Surrogate-model predictions

Task: estimate the ML-r2SCAN+rVV10 result for P1̄ Fe₃Al₂Si₃(001) with an I4/mcm CuAl₂(110) overlayer (remark: this method failed a lab check: work of separation).
Answer: work of separation 3.35 J/m²

Q: What does ML-r2SCAN+rVV10 give for P63/mcm Nb5N6(0001) on Fm-3m Mg2Si(111) (remark: this method failed a lab check: work of separation)?
A: The work of separation is 2.15 J/m².

Q: What does ML-r2SCAN+rVV10 give for P6₃/mmc Ti₃Al(101̄0) with an Imma BaAg₂(112) overlayer?
A: The work of separation is 2.04 J/m².

Task: estimate the ML-r2SCAN+rVV10 result for Ag(001) in contact with OsO₂(101) (remark: this method has passed no lab check, and failed one on pairs that react).
Answer: work of separation 1.44 J/m²

Task: estimate the ML-r2SCAN+rVV10 result for R3̄m LiRhO₂(101̄4) with a Pm3̄m Mg₃NF₃(100) overlayer.
Answer: work of separation 2.5 J/m²

Task: estimate the ML-r2SCAN+rVV10 result for F4̄3m GaAs(100) with a Fm3̄m ErAs(100) overlayer (remark: this method failed a lab check: work of separation).
Answer: work of separation 1.16 J/m²

Q: What does ML-r2SCAN+rVV10 give for Im3̄m Ta(110) with a P3̄m1 Ta₂C(0001) overlayer?
A: The work of separation is 5.83 J/m².

Task: estimate the ML-r2SCAN+rVV10 result for P4₂/nmc ZrO₂(100) with a Pnnm RuSb₂(110) overlayer.
Answer: work of separation 0.68 J/m²

Task: estimate the ML-r2SCAN+rVV10 result for P6/mmm TiB₂(101̄1) with a P6/mmm BaAg₅(101̄0) overlayer.
Answer: work of separation 1.8 J/m²

Q: What does ML-r2SCAN+rVV10 give for Al3Sc(111) on V-ended V3Si(111) (A15 structure) (remark: this method has passed no lab check, and failed one on pairs that react)?
A: The work of separation is 3.2 J/m².

Task: estimate the ML-r2SCAN+rVV10 result for P4₂/mnm V₈N(100) with a R3m NiS(112̄0) overlayer.
Answer: work of separation 4.42 J/m²

Q: What does ML-r2SCAN+rVV10 give for P2/c MgWO₄(010) with a Pa3̄ PtP₂(110) overlayer?
A: The work of separation is 0.41 J/m².

Q: What does ML-r2SCAN+rVV10 give for P2₁3 FeSi(100) with a Pnma MgB₄(101) overlayer?
A: The work of separation is 3.13 J/m².

Q: What does ML-r2SCAN+rVV10 give for I4/mcm Ir₃Si(001) with an I4/mcm Cr₅B₃(001) overlayer?
A: The work of separation is 6.81 J/m².

Q: What does ML-r2SCAN+rVV10 give for Fm3̄m TmN(100) with a Fm3̄m LaTe(100) overlayer (remark: this method failed a lab check: work of separation)?
A: The work of separation is 1.24 J/m².

Q: What does ML-r2SCAN+rVV10 give for F4̄3m TiCoSb(110) with an I4/mmm Ba₂ZrO₄(001) overlayer?
A: The work of separation is 0.84 J/m².

Task: estimate the ML-r2SCAN+rVV10 result for P6₃/mmc Co(0001) with a P6₃/mmc Ti₂GaN(101̄0) overlayer.
Answer: work of separation 2.54 J/m²

Q: What does ML-r2SCAN+rVV10 give for F-43m ZnTe(110) on Cc Cu2SiSe3(010)?
A: The work of separation is 0.22 J/m².

Q: What does ML-r2SCAN+rVV10 give for P6̄2m SrAs(101̄0) with a Pnnm OsP₂(010) overlayer?
A: The work of separation is 1.47 J/m².

Q: What does ML-r2SCAN+rVV10 give for I4̄2m Cu₂ZnGeSe₄(101) with a R3̄m NaLuS₂(0001) overlayer?
A: The work of separation is 0.43 J/m².

Q: What does ML-r2SCAN+rVV10 give for Fm3̄m SnF₃(111) with a 4H SiC(0001)A overlayer?
A: The work of separation is 2.58 J/m².

Task: estimate the ML-r2SCAN+rVV10 result for Ce(111) on MgCO3(10−14) (calcite structure) (remark: this method failed a lab check: a work of adhesion's change between two substrates).
Answer: work of separation 0.82 J/m²

Q: What does ML-r2SCAN+rVV10 give for C2/c LaNbO4(22-1) on P41212 TeO2(110)?
A: The work of separation is 1.07 J/m².

Q: What does ML-r2SCAN+rVV10 give for Pnma BaCO₃(001) with an Imma Zn₂SnO₄(101) [spinel (111)] overlayer?
A: The work of separation is 1.39 J/m².

Task: estimate the ML-r2SCAN+rVV10 result for Pt3Sn(111) on B-ended AlB2(0001) (aluminium diboride structure) (remark: this method has passed no lab check, and failed one on pairs that react).
Answer: work of separation 2.27 J/m²

Q: What does ML-r2SCAN+rVV10 give for P3̄m1 Li₂CeP₂(0001) with a Pnma MoGe₂(001) overlayer (remark: this method failed a lab check: work of separation)?
A: The work of separation is 1.53 J/m².

Q: What does ML-r2SCAN+rVV10 give for I4/mmm TiAl3(101) on Imm2 Cu2SnTe3(121)?
A: The work of separation is 2.19 J/m².

Q: What does ML-r2SCAN+rVV10 give for Fd-3m YNi2(111) on Pm-3m SrTl(111)?
A: The work of separation is 1.92 J/m².

Task: estimate the ML-r2SCAN+rVV10 result for Pm-3m YAg(100) on Pmmn Ag3Sn(001).
Answer: work of separation 2.49 J/m²

Q: What does ML-r2SCAN+rVV10 give for Pbcn Mo₂C(010) with a Pm3̄m LiTl(110) overlayer?
A: The work of separation is 2.4 J/m².

Q: What does ML-r2SCAN+rVV10 give for Sr(111) in contact with Ta₂Si(101) (remark: this method has passed no lab check, and failed one on pairs that react)?
A: The work of separation is 1.78 J/m².

Task: estimate the ML-r2SCAN+rVV10 result for Fm3̄m TbAs(100) with a Pm3̄m ZrRh₃(100) overlayer.
Answer: work of separation 3.09 J/m²